# Machine-learning estimates for possibly hypothetical materials (not simulated directly)

* orthorhombic Na₂Bi₂Ag(BO₃)₃ (Amm2): ML-HSE06 estimated band gap 3.63 eV